Surrogate-model predictions

ferroelectric orthorhombic hafnium dioxide, pair made of a substitutional B impurity at the Hf site and a substitutional Si impurity at the Hf site (B_Hf–Si_Hf) by ML-predicted HSE06 hybrid DFT (remark: shallow levels aren't counted) => (3−/5−) defect level above the top of the valence band 5.7 eV